Output of a DFT surrogate for real and hypothetical materials

formula & space group & functional & result \\
\hline
Au5 Sb2 Sr1 & Immm & ML-DFT (r2SCAN) & interband ε2 (5 eV) 5.92 \\
C$_{20}$H$_{24}$N$_{2}$O$_{6}$ & P$\bar{1}$ & ML-r2SCAN+rVV10 & predicted least direct gap slope with log volume 0.94 eV \\
B6 La1 Tc2 & Amm2 & ML-DFT (r2SCAN) & colour CIELAB (L*) 74.2 \\
ZnLaCuSe3 & Cmcm & ML-r2SCAN+rVV10 and r2SCAN & hole polaron mass 1.06 m_e \\